{"formula": "CoTc3Th2", "sg": "C2/m", "xc": "ML-DFT-r2SCAN", "Drude plasma energy ħΩ_p [eV]": 2.91}